ML-HSE predicts that C15H17F2NO (P-1) has a predicted energy gap of 4.56 eV.